Machine-learning estimates, not calculations

formula  space group  system  method  remark  result
monoclinic ZrO2  P21/c  F on O's site next to Li on Zr's site  estimated DFT-HSE06  -  binding energy Eb (Fermi level at the host's own trapped hole's level, > 0 is attractive) 0.28 eV
sinoite (disilicon dinitride oxide)  -  pair made of a F-for-O substitution and Na at an interstitial site (F_{O}–Naᵢ)  ML-estimated DFT-HSE06  shallow levels aren't counted  transition level (0/2-) above Ev 6.11 eV
zinc-blende Si₀.₅Ge₀.₅  -  pair made of a S-for-Si substitution and a Sn-for-Ge substitution (SSi–SnGe), long-range-ordered alloy  estimated DFT-HSE06  shallow levels aren't counted  donor level (+/0) above Ev 0.71 eV
Y3Al5O12  Ia-3d  W migration by the interstitial mechanism, garnet, charge +1  ML-DFT-HSE06  -  migration barrier 1.04 eV
wurtzite beryllium oxide  P6₃mc, #186  migration of the Br interstitial, 1+ charge state  ML-DFT-HSE06  -  migration barrier 1.63 eV
beta-Si3N4  P63/m  Sr on Si's site next to interstitial C  surrogate DFT-HSE06  shallow levels aren't counted  acceptor level (0/-) below Ec 3.35 eV
wurtzite zinc oxide  P6₃mc, #186  migration of the Sc interstitial, 3+ charge state  ML-estimated DFT-HSE06  -  migration barrier 1.16 eV
α-tin monoxide  -  pair made of a Ti-for-Sn substitution and Cl at an interstitial site (Ti_{Sn}–Clᵢ)  estimated DFT-HSE06  -  binding energy Eb (Fermi energy at the conduction band edge, > 0 is attractive) 0.36 eV
silicon-I  -  pair made of substitutional B and substitutional S (BSi–SSi)  surrogate DFT-HSE06  shallow levels aren't counted  donor level (+/0) above Ev 0.84 eV
hexagonal boron nitride  -  pair made of a Be-for-B substitution and a Se-for-N substitution (BeB–SeN)  estimated DFT-HSE06  -  binding energy Eb (Be_{B}′ + Se_{N}• → (Be_{B}–Se_{N})×, > 0 is attractive) 1.75 eV
rhombohedral lithium tantalate  R3c, #161  migration of the Zr interstitial, 2+ charge state  ML-estimated DFT-HSE06  -  migration barrier 2.03 eV
wurtzite gallium nitride  P6₃mc, #186  pair made of a Sr-for-Ga substitution and a missing N atom (SrGa–VN)  estimated DFT-HSE06  shallow levels aren't counted  transition level (2+/0) below Ec 2.16 eV
β-gallium oxide  C2/m, #12  pair made of a N-for-O substitution and vanadium at an interstitial site  surrogate DFT-HSE06  shallow levels aren't counted  transition level (4+/2+) above Ev 0.83 eV
rutile (titanium dioxide)  -  pair made of a Nb-for-Ti substitution and Ni at an interstitial site (Nb_{Ti}–Niᵢ)  ML-DFT-HSE06  -  binding energy Eb (Nb_{Ti}• + Niᵢ• → (Nb_{Ti}–Niᵢ)••, > 0 is attractive) -0.03 eV
C54 titanium disilicide  Fddd, #70  vacancy-assisted diffusion of substitutional Au on Si sites  ML-predicted DFT-r2SCAN  -  migration barrier 1.31 eV
HfSiO4  I41/amd  Sc on Si's site next to a vacancy of Hf  ML-estimated DFT-HSE06  -  binding energy Eb (Sc_{Si}′ + V_{Hf}× → (Sc_{Si}–V_{Hf})′, > 0 is attractive) 1.17 eV